Estimates, from a fitted model

In the case of Ca₉InSb₇, the room-temperature ML-estimated effective electron mass is 0.0314 m_e.
The room-temperature ML-estimated electron effective mass of Sr2InGaO5 (P63/mmc) comes to 0.37 m₀.